Estimated by a model fitted to DFT

Within estimated HSE06, Se on Si's site next to Si on C's site in 4H-SiC (P63mc) (remark: shallow levels aren't counted) is found to have a donor level (+1/0) above E<sub>v</sub> of 2.08 eV.